# Surrogate-model predictions for known or invented materials (not calculations)

crystal  symmetry  method  remark  minimum lattice thermal conductivity [W/(m K)]
Fe3Ti(AsO4)6  R3, rhombohedral  ML-r²SCAN+U  -  1.0
Cu2AuZn  Pmm2  ML-DFT-r2SCAN  probably metallic, and in good metals electrons carry most of the heat  0.75
Sc3Sn3Br2  C2/m  ML-r²SCAN+rVV10  probably metallic, and in good metals electrons carry most of the heat  0.53
Ce4InAlN2  P-6m2  ML-DFT-r2SCAN  probably metallic, and in good metals electrons carry most of the heat  0.66
HfCuAu2Al  I-4m2, tetragonal  ML-DFT-r2SCAN  probably metallic, and in good metals electrons carry most of the heat  0.62
Ti5CuBi3  P63/mcm, hexagonal  ML-DFT-r2SCAN  probably metallic, and in good metals electrons carry most of the heat  0.78
Cs3MnSnPtF13  P21/c, monoclinic  ML-DFT-r2SCAN  -  0.50
Co3In3Ga  R-3m, rhombohedral  ML-DFT-r2SCAN  probably metallic, and in good metals electrons carry most of the heat  0.8